Within ML-r2SCAN+rVV10 with HSE06 band edges, a C substitutional on Ga in chalcopyrite In0.5Ga0.5As (optimal growth conditions for forming the defect) (remark: further charges may be stable) is found to have an energy of defect formation with the Fermi level at the gap centre of 2.7 eV.

A Si substitutional on P in InP (P63mc, hexagonal) was studied in an ML model of the study of a defect (r2SCAN, against HSE06's band edges) (remark: further charges may be stable), where its defect formation energy at mid-gap under the most favorable growth conditions equals 1.0 eV.

Within ML-r2SCAN with HSE06 band edges, an In substitutional on Sn in Sr2Sn (Pnma, orthorhombic) (optimal growth conditions for forming the defect) (remark: further charges may be stable) is found to have an energy of defect formation with the Fermi level at the gap centre of 0.2 eV.

Within ML-r2SCAN+rVV10 with HSE06 band edges, As vacancy in K3GaAs2 (P-1) (in the growth that favours it most) (remark: further charges may be stable) is found to have an energy of defect formation with the Fermi level at the gap centre of 0.7 eV.

A Te substitutional on P in HgP2 (Pna21, orthorhombic) (optimal growth conditions for forming the defect) was studied in ML-r2SCAN with HSE06 band edges (remark: further charges may be stable), where its energy of defect formation with the Fermi level at the gap centre equals 1.1 eV.

Within ML-r2SCAN with HSE06 band edges, a vacancy on the Be sublattice in CdBeSn2P4 (I-4, tetragonal) (optimal growth conditions for forming the defect) (remark: further charges may be stable) is found to have an energy of defect formation with the Fermi level at the gap centre of 1.6 eV.

Within ML-r2SCAN with HSE06 band edges, a Cl substitutional on S in CaS (Fm-3m, cubic) (optimal growth conditions for forming the defect) (remark: further charges may be stable) is found to have an energy of defect formation with the Fermi level at the gap centre of -1.3 eV.

Within ML-r2SCAN with HSE06 band edges, a K substitutional on Pd in Li2PdP2O7 (Imma, orthorhombic) (optimal growth conditions for forming the defect) (remark: further charges may be stable) is found to have an energy of defect formation with the Fermi level at the gap centre of 1.3 eV.

A H interstitial in CuMoO4·H2O (P-1, triclinic) (optimal growth conditions for forming the defect) was studied in ML-r2SCAN with HSE06 band edges (remark: further charges may be stable), where its energy of defect formation with the Fermi level at the gap centre equals 0.2 eV.

Within an ML model of the study of a defect (r2SCAN+rVV10, against HSE06's band edges), a Sn substitutional on Sb in ordered In0.875Al0.125Sb (F-43m, cubic) (remark: further charges may be stable) is found to have a defect formation energy at mid-gap under the most favorable growth conditions of 0.3 eV.

Within an ML model of the study of a defect (r2SCAN, against HSE06's band edges), an interstitial Co atom in Cu2BeSiTe4 (I-4, tetragonal) (remark: further charges may be stable) is found to have a defect formation energy at mid-gap under the most favorable growth conditions of 2.2 eV.

A vacancy on the Te sublattice in MgCd2Te3 (I-4m2, tetragonal) (optimal growth conditions for forming the defect) was studied in ML-r2SCAN+rVV10 with HSE06 band edges (remark: further charges may be stable), where its energy of defect formation with the Fermi level at the gap centre equals 1.9 eV.

A vacancy on the Mg sublattice in MgHfO3 (R-3c, rhombohedral) (optimal growth conditions for forming the defect) was studied in ML-r2SCAN with HSE06 band edges (remark: further charges may be stable), where its energy of defect formation with the Fermi level at the gap centre equals 0.2 eV.

A vacancy on the Ca sublattice in Ca3ZrGe2O9 (P21/c, monoclinic) (optimal growth conditions for forming the defect) was studied in ML-r2SCAN with HSE06 band edges (remark: further charges may be stable), where its energy of defect formation with the Fermi level at the gap centre equals 1.4 eV.

Within an ML model of the study of a defect (r2SCAN, against HSE06's band edges, with one trapped carrier's self-interaction removed), a vacancy on the Al sublattice in Al2Si2O7 (P21/c, monoclinic) (remark: further charges may be stable) is found to have a defect formation energy at mid-gap under the most favorable growth conditions of 3.1 eV.

Within an ML model of the study of a defect (r2SCAN, against HSE06's band edges), interstitial Si in SnTe (P42/m) (remark: further charges may be stable) is found to have a defect formation energy at mid-gap under the most favorable growth conditions of 1.9 eV.

An interstitial Cu atom in GaS (P63/mmc, hexagonal) was studied in an ML model of the study of a defect (r2SCAN+rVV10, against HSE06's band edges) (remark: further charges may be stable), where its defect formation energy at mid-gap under the most favorable growth conditions equals 1.3 eV.

N on F's site in Sr2FeN2F (Pnma) (in the growth that favours it most) was studied in ML-r2SCAN with HSE06 band edges (remark: further charges may be stable), where its energy of defect formation with the Fermi level at the gap centre equals 1.9 eV.

Within ML-r2SCAN+rVV10 with HSE06 band edges, a vacancy on the S sublattice in K3NiS2 (R-3c, rhombohedral) (optimal growth conditions for forming the defect) (remark: further charges may be stable) is found to have an energy of defect formation with the Fermi level at the gap centre of 1.7 eV.

Interstitial In in TlTaS3 (Pnma) (in the growth that favours it most) was studied in ML-r2SCAN with HSE06 band edges (remark: further charges may be stable), where its energy of defect formation with the Fermi level at the gap centre equals 0.3 eV.

Within ML-r2SCAN with HSE06 band edges, a Si interstitial in zinc-blende Sn0.5Si0.5 (optimal growth conditions for forming the defect) (remark: further charges may be stable) is found to have an energy of defect formation with the Fermi level at the gap centre of 3.2 eV.

Within ML-r2SCAN with HSE06 band edges, Cd vacancy in KCdP3O9 (Pnma) (in the growth that favours it most) (remark: further charges may be stable) is found to have an energy of defect formation with the Fermi level at the gap centre of 1.3 eV.

Within ML-r2SCAN+rVV10 with HSE06 band edges, a Cr substitutional on Mo in MoSeS (R3m, rhombohedral) (optimal growth conditions for forming the defect) (remark: further charges may be stable) is found to have an energy of defect formation with the Fermi level at the gap centre of 0.9 eV.

Within ML-r2SCAN with HSE06 band edges, Ti on Al's site in Al2Se3 (Cc) (in the growth that favours it most) (remark: further charges may be stable) is found to have an energy of defect formation with the Fermi level at the gap centre of 0.8 eV.